ML estimates.

1. tetragonal ordered In1.5Ga0.5F3 in No. 119: ML-G0W0 with spin-orbit coupling predicted bandgap energy 3.8 eV
2. trigonal PbTl2K3F9 in No. 164: ML-HSE06 hybrid DFT predicted bandgap energy 3.9 eV
3. monoclinic SnZrY2Se6 in No. 14: ML-HSE06+D3 predicted bandgap energy 1.2 eV
4. Ba3Pa2ZnSbO12 in C2/c: ML-HSE06 hybrid DFT predicted bandgap energy 0.0 eV